formula & functional & free energy change per solute atom on segregation from the bulk to grain boundaries [eV] \\
\hline
Mg impurity in Mo at T = 600 K & ML-r2SCAN meta-GGA & -0.5 \\
Rh impurity in Mo at T = 600 K & ML-r2SCAN meta-GGA & -1.3 \\
Zr impurity in Al at T = 500 K & ML-r2SCAN meta-GGA & -0.5 \\
As in Al at 550 K & ML-r2SCAN meta-GGA & -0.5 \\
Rh impurity in Ni at T = 400 K & ML-r2SCAN meta-GGA & -0.3 \\
Ti impurity in Au at T = 550 K & ML-r2SCAN meta-GGA & -0.1 \\
Nb impurity in Ru at T = 550 K & ML-r2SCAN meta-GGA & -0.3 \\
S impurity in Ta at T = 650 K & ML-r2SCAN meta-GGA & -2.3 \\